Estimates, from a fitted model

ML-estimated energy gap [eV]:
LiGa(SiSe3)2, 2.88
La4FeSb1.9Sc0.1S10, 1.02
NaAlCr$_{3}$P$_{3}$S$_{14}$, 1.64
Ce$_{3}$NiIn$_{0.15}$Ga$_{0.85}$S$_{7}$, 1.62
RbSc(TeO$_{3}$)$_{2}$, 3.92
Fe$_{0.98}$Ga$_{0.02}$PH$_{4}$O$_{6}$, 2.91
BiCrS$_{3}$, 0.63
SnCl4, 4.64